Surrogate-model predictions

monoclinic HfO2 (P21/c), Mn substituting for Hf paired with the W_Hf substitutional defect at nearest-neighbour distance; ML-HSE06 (remark: shallow levels aren't counted); location of ε(+2/+1) above the valence band edge 1.37 eV